| compound | space group | method | result |
|---|---|---|---|
| B3 Ga1 S9 Sc2 | C2/m | ML-r²SCAN+rVV10 | formation energy with spin-orbit coupling -1.0 eV/atom |
| H4Ga3Ru(SO4)8 | C2/m | ML-r²SCANh | magnetisation 0.04 T |
| Be1 Cd1 O2 | I-42d | ML-r²SCAN shifted to the HSE06 gap | onset of direct absorption at 1 per μm 3.1 eV |
| Hf2 Ru1 Te2 | I4/mmm | ML-r²SCAN+rVV10 | states at Fermi level 0.49 per eV per atom |
| C11H11N3O2 | Cc | ML-r²SCAN + SOC | conduction spin splitting 0 meV |
| Ir1 Pd2 Zr5 | I4/mcm | ML-r²SCAN | net moment 0.00 μB per atom |
| Mg4 O1 Se3 | Pmn21 | ML-r²SCAN+rVV10 and r²SCAN | hole polaron mass 2.1 m_e |
| Sb2 Ta2 Y5 | Cmce | ML-r²SCAN+rVV10 | rms Fermi velocity 2.2 ×10⁵ m/s |